* LaCu2ScSi (P4/nmm): ML-r²SCAN interband ε2 (1.25 eV) 24
* SrY2Pt9 (R-3m): ML-r²SCAN interband ε2 (1.25 eV) 38
* La8As3Te4S (R-3m): ML-r2SCAN+rVV10 interband ε2 (1.25 eV) 3.3
* Ti2Zn2Pd3 (C2/m): ML-r²SCAN interband ε2 (1.25 eV) 32